Q: What does ML-r2SCAN meta-GGA give for (NH4)2SO4 (space group Pna21)?
A: The mean lattice thermal conductivity with one isotope of each element at 300 K by the Boltzmann equation in r2SCAN is 1.72 W/(m K).